Machine-learning estimates, not calculations

compound	functional	remark	interface separation energy [J/m^2]
P4/mbm Ta3B2(110) on Pmmm KAuO2(001)	surrogate r2SCAN+rVV10	this method failed a lab check: work of separation	0.44
calcium(111) [Fm-3m] on Ni<sub>3</sub>Ge(111) [Pm-3m]	surrogate r2SCAN+rVV10	-	2.57
iridium oxide (110) [P4<sub>2</sub>/mnm] on Mo<sub>3</sub>Al<sub>2</sub>C(100) [P4<sub>1</sub>32]	surrogate r2SCAN+rVV10	-	4.03
NbGa<sub>3</sub>(001) [I4/mmm] on indium(I) iodide (010) [Cmcm]	surrogate r2SCAN+rVV10	this method failed a lab check: work of separation	0.84
pentavanadium trisilicide (110) [I4/mcm] on ThGe(100) [Fm-3m]	surrogate r2SCAN+rVV10	-	2.88
niobium phosphide (103) [I4<sub>1</sub>md] on tungsten diboride (0001) [P6<sub>3</sub>/mmc]	surrogate r2SCAN+rVV10	-	4.39
P63/mmc Li3As(10-10) on R-3c Fe2O3(0001)	surrogate r2SCAN+rVV10	-	2.17
Ta<sub>3</sub>Al<sub>2</sub>C(100) [P4<sub>1</sub>32] on platinum(110) [Fm-3m]	surrogate r2SCAN+rVV10	-	5.96